Estimates, from a fitted model

# ML-estimated band gap [eV]; ML-estimated formation enthalpy [eV/atom]; ML-estimated atomic volume [Å³]; ML-estimated isotropic shear modulus [GPa]
hexagonal Be₀.₉₇Cd₀.₀₃O [P6₃mc], 8.8, -3.1, 7.23, 140
cubic Cs₂SnCl₅.₉₄Br₀.₀₆ [Fm3̄m], 4.6, -1.8, 31.0, 5.3
Pb₀.₉₇Sr₀.₀₃TiO₃, 3.6, -2.5, 12.86, 47
rhombohedral Cd1 Mo2 O6 Rb2 [R3̄m], 1.6, -1.9, 15.42, 39
H6 Ni1 O13 Se1 Tm4, 4.3, -2.3, 10.21, 44
CsY₀.₀₃Gd₀.₉₇S₂, 3.7, -2.1, 29.5, 26
LiTi2BiO6, 3.3, -2.6, 11.69, 56
As4 Ga1 Rb3 Sr3, 1.1, -0.9, 32.8, 14
C1 Ge1, 2.6, 0.12, 11.92, 160
Ag1 Ge1 Pr1 Te4, 0.63, -0.68, 30.4, 15
MnTl4Se3, 0.9, -0.45, 28.3, 10
Cu2CdGe0.54Sn0.46Se4, 1.1, -0.42, 23.5, 22
Mn2Al2O7, 2.2, -2.5, 9.61, 110
Zn0.55Mn0.45Ga2Se4, 2.4, -0.8, 24.4, 23
monoclinic CsCu₀.₂₄Ag₂.₇₆Se₂ [C2/m], 0.9, -0.53, 26.1, 12
Cu2 Ge1 Se3 Te1 Zn1, 1.2, -0.40, 22.9, 25
Mg₀.₈Sn₀.₂O, 3.9, -2.7, 11.28, 78
B₀.₂Cu₆.₃₃H₇O₄Y₄.₈, 1.9, -1.3, 11.15, 51
Ag1 As2 F2 Ga3, 1.4, -1.2, 18.16, 28
Co1 Cs1 O7 P2, 2.9, -2.3, 14.42, 32
In₁₇.₈Bi₈.₂S₃₈, 1.5, -0.58, 23.4, 21
Be2 La2 S9 Si2, 3.6, -1.5, 20.7, 29
Ba6Ag1.7Sn5.3S16, 1.9, -1.3, 26.2, 19
Cs1 O2 Te1 V1, 1.3, -1.9, 26.4, 9